# Estimates from a network trained on simulations for possibly hypothetical materials (not simulated directly)

Task: estimate the ML-r2SCAN+rVV10 result for a-Si0.736N0.264:H (28 at.% H, density 2.355 g/cm³) (remark: a learned potential made the glass).
Answer: formation energy per atom -0.2 eV per atom

Task: estimate the ML-r2SCAN+rVV10 with HSE06 band edges result for Pnma CaTiO3(010) on Pmc21 InGaN2(100) [wurtzite (11-20)].
Answer: valence band offset ΔEv (positive if lower in InGaN2) -1.5 eV

Q: What does ML-r2SCAN+rVV10 give for amorphous Si82P18 oxide (remark: a learned potential made the glass)?
A: The modulus of elasticity is 63 GPa.

Task: estimate the ML-r2SCAN+rVV10 result for AgCuMgSnTe4 (I-4) (temperature: 300).
Answer: κL (avg., isotopically pure, 300 K, r2SCAN-BTE) 2.4 W/mK

Q: What does ML-r²SCAN give for WRh2Mn3 (I4mm)?
A: The compression modulus is 170 GPa.

Task: estimate the ML-r²SCAN result for calcium palladium phosphide (Ca3Pd2P3) (Cmcm, orthorhombic).
Answer: predicted band gap 0.0 eV

Task: estimate the ML-r2SCAN with HSE06's shift result for amorphous Fe48Bi37La15 oxide (remark: a learned potential made the glass; this method failed a lab check).
Answer: predicted Tauc optical gap 3.5 eV

Task: estimate the ML-r²SCAN result for titanium tin phosphide (Ti2SnP) (R3m, rhombohedral).
Answer: plasma frequency ωp 3.9 eV

Task: estimate the ML-r2SCAN+rVV10 result for I41md NbAs(101) on Fd-3m Ge(100) (remark: this method failed a lab check).
Answer: work of interfacial separation 2.1 J/m²

Q: What does ML-r²SCAN give for Nd2Ti2O7 (neodymium dititanate) (Fd-3m, cubic)?
A: The κL (avg., isotopically pure, 300 K, r2SCAN-BTE) is 1.9 W/mK.

Q: What does ML-r2SCAN+rVV10 with HSE06 band edges give for the NbN (100)–ML α-In2Se3 (tetrahedral In down) interface (remark: this method failed a lab check)?
A: The electron injection barrier is 0.0 eV.

Task: estimate the ML-HSE06 result for Ca3Zn4Co3Se4S3 (P-1).
Answer: predicted band gap 1.6 eV